- Ge/Ge0.46875Si0.53125 heterojunction, strained to Si0.6875Ge0.3125 (001): ML-HSE06+SOC (remark: this method failed a lab check) barrier height for holes going from Ge to Si0.53125Ge0.46875 0.58 eV
- Be4Fe2MoH18Ru2(010) (space group No. 26): ML-r2SCAN meta-GGA ionization potential 4.21 eV